ML-HSE06, on the structure from r2SCANh predicts that Cu2Cr2N3O3 (space group C2/c) has an ion-clamped dielectric constant from the HSE06 hybrid functional of 11.

ML-r²SCAN predicts that amorphous HfO2 with a NiOs overlayer (remark: a learned potential made the glass) has a W_sep (unrelaxed) of 2.1 J m⁻².

ML-r2SCAN+rVV10 with HSE06 band edges gives NbC(100)/ML PtS2 (remark: this method failed a lab check) an n-type SBH of 0.7 eV.

ML-r2SCAN and r2SCAN+rVV10 predicts that Cu5GaSi2Se8 (space group P1) has an εs of 11.

ML-r²SCAN gives Au3Pt2IrCoNb6 (space group P4/mmm) an electron-phonon resistivity at 300 K of 21 μΩ cm.

ML-r²SCAN gives Lu5Si3 on Si(111), with interfacial In an interface energy per unit area of 0.7 J m⁻².

an ML model of a dielectric-dependent hybrid + SOC gives a β-Al0.25In0.25Ga1.5O3/β-Al1.25In0.5Ga0.25O3 heterostructure, coherently strained to (001)-oriented β-Al1.5Ga0.5O3 (remark: this method failed a lab check) a valence-band edge of β-Al0.25In0.25Ga1.5O3 above that of β-Al1.25In0.5Ga0.25O3 of 0.1 eV.

ML-r²SCAN gives ZnMg3Se4 (space group P-42m) a conduction-band effective mass of 0.21 mₑ.